Learned estimates of DFT results for known or invented materials (not first-principles results):

Within ML-r²SCAN, orthorhombic Nb₂In₃Pt₁₄ (Pmma, no. 51) is found to have a reflectivity at 550 nm of 61.9 %.

Within ML-r²SCAN, triclinic K₃Cd₄Ge₄ (P-1, no. 2) is found to have a reflectivity at 550 nm of 45.0 %.

Within ML-r²SCAN, tetragonal LaPd₂SnPo (P4/nmm, no. 129) is found to have a reflectivity at 550 nm of 46.5 %.

Within ML-r²SCAN, tetragonal Zn₄Ga₄Sn (I4/mmm, no. 139) is found to have a reflectivity at 550 nm of 89.1 %.